Surrogate-model predictions for real and hypothetical materials (not first-principles results):

ML-r2SCAN+rVV10 run on monolayer MoSe2 on Ag(111) finished: unrelaxed separation energy per unit area = 0.71 J/m^2
ML-HSE06 + SOC run on Si₀.₆₂₅Ge₀.₃₇₅/Al₀.₈₁₂₅Ga₀.₁₈₇₅P₀.₈₇₅Sb₀.₁₂₅ on Ge(110) (remark: this method failed a lab check) finished: conduction band lineup (second layer measured from the first layer) = 0.10 eV
ML-r2SCAN with HSE06 band edges run on ScCo on a Si(111) substrate, with Ag segregated at the interface (remark: this method failed a lab check) finished: electron Schottky barrier = 0.27 eV
ML-DFT-PBEsol run on V6CuIn5 (C2/m) finished: elastic shear modulus = 54 GPa
ML-DFT-r2SCAN run on Re₃Be gate electrode on amorphous HfSiO₄ (remark: a learned potential made the glass) finished: unrelaxed interfacial separation energy per unit area = 1.80 J/m^2
ML-DFT-r2SCAN run on LiYb₂InGe₂ (Pnma) finished: predicted bandgap energy = 0.00 eV
ML-r2SCAN with HSE06's shift run on amorphous Al23Ga77 (remark: a learned potential made the glass; this method failed a lab check) finished: predicted Tauc-plot optical bandgap = 1.55 eV
ML-r2SCAN+rVV10 run on CsUTiTe5 (Pmma) finished: elastic shear modulus = 16.4 GPa